O32Sr16TeZr7 in #1; ML-PBE0; formation energy: -3.07 eV per atom
O8Ru10SbW in #13; ML-DFT-r2SCAN; formation energy: -0.84 eV per atom